These calculated values have been blurred a little, so none is exact

## HfO2 (Pca21), Sr on Hf's site next to Sr on Hf's site
approximate HSE06 results
pair binding energy for (Sr(Hf)-Sr(Hf))^0 formed from Sr(Hf)^0 + Sr(Hf)^0 (energy cost of separating the pair): 0.17 eV